# Properties predicted by machine learning for known or invented materials (not calculations)

Calculations on ZnGa2ZrN4 in I-4 (temperature: 300) with ML-DFT (r2SCAN) yield an isotropic average of the lattice thermal conductivity tensor at 300 K without isotopic disorder (phonon Boltzmann equation, r2SCAN meta-GGA) of 40 W/(m K).